Approximate values from a learned model for real and hypothetical materials (not simulated directly)

cubic CdSe(100)/rhombohedral Sb2Te3(0001) / ML-r²SCAN+rVV10 with HSE06 band edges / VBO (CdSe relative to Sb2Te3) -0.37 eV
tetragonal TiWN3 (P4/nmm), (001) slab / ML-RPBE / DFT-RPBE adsorption energy E_ads of H -0.60 eV
Hf4Os5Al (P4/mmm), (001) surface / ML-r2SCAN meta-GGA / γ_surf 2.96 J m-2
rhombohedral MnV4Co4Mo3 (R3m), Va_Co^0 defect, Co-rich growth conditions / ML-r2SCAN meta-GGA / E_form 2.01 eV
amorphous HfO2/MgNb interface / ML-r2SCAN meta-GGA (remark: a learned potential made the glass; this method failed a lab check) / effective work function of the metal on the dielectric 3.30 eV
amorphous Te48Sb34Ge10Se8 / ML-r²SCAN+D3 (remark: a learned potential made the glass) / estimated bandgap without tail states 1.02 eV
amorphous Bi2O3-Ta2O5-Nb2O5 (molar ratio 46:39:15) / ML-r²SCAN+rVV10 (remark: a learned potential made the glass) / ρ 7.72 g/cc
HfPt3/Cd2SeTe(110) interface / ML-r²SCAN with HSE06 band edges (remark: this method failed a lab check) / Ec − EF at the interface -0.11 eV
monoclinic ZnAl2Cl8 (C2/m) / ML-r²SCAN+rVV10 / mh 4.7 m0
cubic Y4MgCo (F-43m) / ML-r2SCAN meta-GGA / shear modulus G 22.1 GPa
CdSnP2 (I-42d), Cd migration by the interstitial mechanism, charge: 2, path: the easiest / ML-HSE06 on a learned potential's paths / activation energy for migration 0.40 eV
amorphous Al2O3/Fe3Sc interface / ML-r2SCAN meta-GGA (remark: a learned potential made the glass) / unrelaxed W_sep 3.17 J m-2
LiNb2CO2 (P-3m1), (10-11) surface / ML-r2SCAN meta-GGA / γ_surf 1.40 J m-2
amorphous As52Sb18Se30 / ML-r²SCAN+D3 (remark: a learned potential made the glass) / energy of formation 0.03 eV atom⁻¹
monoclinic LaMg9Al3 (C2/m), (20-1) slab / an ML model of the study of adsorption in HSE06+D4 (starting from r²SCAN's structures) / adsorption energy ΔE_H calculated with HSE06+D4 -0.50 eV
HfTaN (P4/nmm) / ML-DFT (PBEsol) / estimated electronic band gap 0.00 eV
cubic PbTiO3(100)/rhombohedral PrAlO3(11-20) / ML-r²SCAN+rVV10 with HSE06 band edges (remark: 4f levels left out) / VBO (PbTiO3 relative to PrAlO3) 0.89 eV
amorphous Si0.78Zr0.17Al0.05O0.79N0.79 / ML-r2SCAN meta-GGA (remark: a learned potential made the glass) / low-frequency dielectric constant 9.0
monoclinic Y2O2(SO4) (P21/c) / ML-HSE06 hybrid DFT / estimated electronic band gap 7.07 eV
amorphous Sb25Zn11Te24Se40 / ML-r²SCAN+D3 (remark: a learned potential made the glass) / energy of formation -0.19 eV atom⁻¹
TlH2PO3 (Pna21) / ML-r2SCAN meta-GGA / shear modulus G 5.5 GPa
tetragonal Zn4BeSe5 (I-4m2), (001) slab, from the bulk band edges / ML-r2SCAN meta-GGA / IP 5.58 eV
amorphous Fe95Hf5 oxide / ML-r²SCAN+rVV10 (remark: a learned potential made the glass) / ρ 5.56 g/cc
tetragonal LaZrAsSe (P4/nmm), (001) slab / ML-r2SCAN meta-GGA / work function φ 3.03 eV